ML estimates for possibly hypothetical materials (not simulated directly):

Calculations on RbAsSe2O8 (space group R-3) with ML-DFT (r2SCAN) yield an electron effective mass of 0.75 m₀.

With ML-r2SCAN+rVV10, we obtain for triclinic (N2H6)(BF4)2 (space group P-1, no. 2) an electron effective mass of 0.69 m₀.

Calculations on SnMoF6 (space group Fm-3m) with ML-DFT (r2SCAN) yield an electron effective mass of 11.7 m₀.

Calculations on KLi2(SH)3 (space group P21/m) with ML-DFT (r2SCAN) yield an electron effective mass of 0.56 m₀.

With ML-r2SCAN+U, we obtain for CaMnSnO4 (space group Imma) an electron effective mass of 0.38 m₀.

With ML-r2SCAN+U, we obtain for monoclinic LiZn4Co6O16 (space group Cm, no. 8) an electron effective mass of 9.8 m₀.

Calculations on monoclinic Cs11In24Sb9Te4As16 (space group P21, no. 4) with ML-DFT (r2SCAN) yield an electron effective mass of 0.142 m₀.

With ML-r2SCAN+rVV10, we obtain for C4H6DyFO6 (space group C2/m) an electron effective mass of 3.1 m₀.